Values estimated by a neural network for known or invented materials.

rhombohedral SrGa₂Pd₆Pt₃ [R3̄m, rhombohedral]
functional: ML-DFT-r2SCAN
interband ε2 (1 eV): 39.5

trigonal Y₄SiGeAu₆ [P321, trigonal]
functional: ML-DFT-r2SCAN
interband ε2 (1 eV): 32.9

orthorhombic Mg₃Fe₂Au₃ [Pmmm, orthorhombic]
functional: ML-DFT-r2SCAN
interband ε2 (1 eV): 41.6

W2CrRh6Pt3 [P-3m1]
functional: ML-DFT-r2SCAN
interband ε2 (1 eV): 67

LaZnIrGa [F-43m]
functional: ML-DFT-r2SCAN
interband ε2 (1 eV): 30.1

orthorhombic Sr₅Sc₃ [Cmmm, orthorhombic]
functional: ML-DFT-r2SCAN
interband ε2 (1 eV): 27.7

orthorhombic Y₂Rh₂Sn [Cmce, orthorhombic]
functional: ML-DFT-r2SCAN
interband ε2 (1 eV): 29.7

orthorhombic Mg₃BGe [Cmcm, orthorhombic]
functional: ML-DFT-r2SCAN
interband ε2 (1 eV): 24.2

orthorhombic La₃Ag₄Ta₂Zn₂ [Immm, orthorhombic]
functional: ML-DFT-r2SCAN
interband ε2 (1 eV): 43.3

Hf6In9Pt3Rh16Au6 [P4/mmm]
functional: ML-DFT-r2SCAN
interband ε2 (1 eV): 36.6

monoclinic Pd₈Ge₂Si [C2/m, monoclinic]
functional: ML-DFT-r2SCAN
interband ε2 (1 eV): 25.9

orthorhombic HfPd₃Ga [Cmcm, orthorhombic]
functional: ML-DFT-r2SCAN
interband ε2 (1 eV): 26.3

tetragonal Ir₅AuZn₆ [P4₂/mmc, tetragonal]
functional: ML-r²SCAN+rVV10
interband ε2 (1 eV): 22.1

tetragonal LaMg₃In₄ [P4/mmm, tetragonal]
functional: ML-DFT-r2SCAN
interband ε2 (1 eV): 59

Ni5SiSb [P4/mmm]
functional: ML-DFT-r2SCAN
interband ε2 (1 eV): 49.4

Ba2CaMg3Sn4 [P-4m2]
functional: ML-DFT-r2SCAN
interband ε2 (1 eV): 8.2

orthorhombic Y₂Au₈Ga [Immm, orthorhombic]
functional: ML-DFT-r2SCAN
interband ε2 (1 eV): 43.2

orthorhombic Y₂NiPdGe₄ [Amm2, orthorhombic]
functional: ML-DFT-r2SCAN
interband ε2 (1 eV): 26.2

cubic Mg₅Ag₁₀Ge₁₆ [F4̄3m, cubic]
functional: ML-DFT-r2SCAN
interband ε2 (1 eV): 35.5

orthorhombic Ca₃Ir₂Mn₂Si₄ [Immm, orthorhombic]
functional: ML-DFT-r2SCAN
interband ε2 (1 eV): 22.9

Sr4Sb3Ga [P4/mmm]
functional: ML-DFT-r2SCAN
interband ε2 (1 eV): 5.23

trigonal Zr₄SiCN₄ [P3m1, trigonal]
functional: ML-DFT-r2SCAN
interband ε2 (1 eV): 27.2

Y2Au3Al4Si2 [Cmmm]
functional: ML-DFT-r2SCAN
interband ε2 (1 eV): 31.2

Li5Ir [P-62m]
functional: ML-DFT-r2SCAN
interband ε2 (1 eV): 28.3